Estimated by a model fitted to DFT

Compound	Method	Remark	W_sep [J m⁻²]
SrSn (111)/Ge (100)	ML-predicted r2SCAN+rVV10	this method failed a lab check: work of separation	1.4
cubic ZrO₂ (111)/RbLuSe₂ (11-20)	ML-predicted r2SCAN+rVV10	-	0.8
P-6m2 NbN(10-10) on Fm-3m NaF(100)	ML-predicted r2SCAN+rVV10	this method failed a lab check: work of separation	0.3
Im-3m Fe(100) on P63/mmc MnSb(10-10)	ML-predicted r2SCAN+rVV10	-	2.7
MgAl₂O₄ (110)/HoAuSn (110)	ML-predicted r2SCAN+rVV10	-	1.5
Nb₃Se₄ (10-10)/Hf (10-10)	ML-predicted r2SCAN+rVV10	-	2
P-3m1 CaCd2As2(10-11) on Cmc21 Rb2Se3(110)	ML-predicted r2SCAN+rVV10	-	0.4
Ga (111)/Mn₅Ge₃ (10-10)	ML-predicted r2SCAN+rVV10	-	2
Fddd SrN6(113) on Pnma SrCaSi(100)	ML-predicted r2SCAN+rVV10	-	0.5
Bi₃Se₄ (0001)/K (110)	ML-predicted r2SCAN+rVV10	-	1.5
F-43m NiMnSb(110) on R-3m Cs2O(0001)	ML-predicted r2SCAN+rVV10	this method failed a lab check: work of separation	0.4
AgI (110)/BaSrTi₂O₆ (100) [perovskite (110)]	ML-predicted r2SCAN+rVV10	-	0.6
ScAuSn (100)/cubic BN (110)	ML-predicted r2SCAN+rVV10	-	0.7
Po (100)/YPt₃ (100)	ML-predicted r2SCAN+rVV10	-	2.3
F-43m GaP(110) on I41/a BaMoO4(001)	ML-predicted r2SCAN+rVV10	-	0.5
PdCu₃ (110)/Cr (100)	ML-predicted r2SCAN+rVV10	-	3.7
Mo₂B (101)/TbHg (100)	ML-predicted r2SCAN+rVV10	-	3.7
Nb₃Sn (111)/MgI₂ (0001)	ML-predicted r2SCAN+rVV10	this method failed a lab check: work of separation	0.6
YGe (001)/AgCd₂GaS₄ (010)	ML-predicted r2SCAN+rVV10	this method failed a lab check: work of separation	1.2
Pm-3m TaIr3(100) on C2/m Hf2Te(100)	ML-predicted r2SCAN+rVV10	-	3.7
Ba₄As₂O (001)/Ba₂ZnO₃ (001)	ML-predicted r2SCAN+rVV10	-	1
NdNbO₄ (22-1)/MgTi₂O₅ (001)	ML-predicted r2SCAN+rVV10	-	1.4
LuS (100)/W₂C (010)	ML-predicted r2SCAN+rVV10	-	2.7
Pm-3m YMg(110) on I4/mcm Mo5Ge3(101)	ML-predicted r2SCAN+rVV10	-	2.9